Task: estimate the ML-r2SCAN+rVV10 and r2SCAN result for monoclinic Sn2TeBr6 (P21/c, #14).
Answer: mean longitudinal polar phonon 16.0 meV

Task: estimate the ML-r2SCAN meta-GGA result for monoclinic ZnSiAsP (Cc, #9).
Answer: mean longitudinal polar phonon 44.0 meV